Machine-learned estimates follow: all values approximate what the named method would give, and none is a calculation or measurement. Some random noise has been added.

The value we adopt for the estimated DFT-r2SCAN relaxed adhesion energy (work per area to split the interface, minimized over which surface keeps the impurity) of an overlayer of Rh(111) on lithium niobate-type LiNbO3(11-20) with B at 0.16 monolayer coverage at the buried interface (remark: not checked against measurements) is about 0.7 J/m².
Note that the estimated DFT-r2SCAN work of separation for the Bi(0001)/SiO2(110) (rutile type) boundary decorated with B at 1.86 monolayer coverage (remark: not checked against measurements) is 0.0 J/m².
With estimated DFT-r2SCAN, the interfacial work of separation for the interface between In(101) and rock salt-type LiF(001) containing 14.5 O atoms per square nanometre (remark: not checked against measurements) is 0.2 J/m².
According to estimated r2SCAN+rVV10, the relaxed adhesion energy (work per area to split the interface, minimized over which surface keeps the impurity) for antifluorite-type Na2O(111) coated with Cr(110), with N at a coverage of 1/2 ML at the boundary (remark: this method failed a lab check: a work of adhesion's change between two substrates) equals 0.5 J/m².
Estimated DFT-r2SCAN puts the work of separation for a film of Au(001) on ZrO2(210) (polar orthorhombic hafnia type) with 2.6e14 atoms/cm² of Zr at the interface (remark: not checked against measurements) at about 1.2 J/m².
Evaluating the work of separation (relaxed separated slabs minus the joined interface, per unit area, with the impurity on its preferred side) for Pd(001) on fluorite-type CdF2(111) with C at 4.8 atoms per nm² between them (remark: not checked against measurements) with estimated DFT-r2SCAN gives 0.37 J/m².
[estimated r2SCAN+rVV10] The separation energy per unit area (after relaxation, impurity kept on the side that minimizes the energy) for an interface holding Al impurities at 4.3e14 cm⁻² between Sn(100) and rhombohedral MoB2-type MoB2(10-14) (remark: this method has passed no lab check, and failed one on pairs that react) is 1.5 J/m².
If estimated DFT-r2SCAN is used for a layer of Ag(111) on a substrate of B-ended aluminium diboride-type TaB2(0001) with 1.2e15 Al atoms per square centimetre sandwiched between them (remark: not checked against measurements), the resulting relaxed film-substrate work of separation is 1.84 J/m².
